Learned estimates of DFT results for possibly hypothetical materials (not calculations):

rhombohedral platinum(IV) sulfide [No. 166], P_S center
functional: ML-hybrid DFT (HSE06)
remark: further charges may be stable
ε(0/-1) − Ev: 0.95 eV

In4Sn3O12 [P-1], interstitial Ca
functional: an ML model of the study of a defect (r2SCAN, against HSE06's band edges)
remark: further charges may be stable
defect formation energy (DFE) with EF at the center of the band gap, under defect-favoring growth conditions: 0.35 eV